Estimates for ideal, clean interfaces

crystal; method; remark; work of separation [J/m²]
tetragonal CoGa3(001)/cubic ZrIr3(100); ML-predicted r2SCAN+rVV10; -; 4.96
I4/mcm Ta2B(101) on I41/amd Sn(100); ML-predicted r2SCAN+rVV10; -; 3.09
C15 LuIr2(110)/orthorhombic CaTi2O4(001); ML-predicted r2SCAN+rVV10; -; 2.23
monoclinic Pt5Se4(001)/triclinic Te3SeO8(001); ML-predicted r2SCAN+rVV10; this method failed a lab check: work of separation; 0.3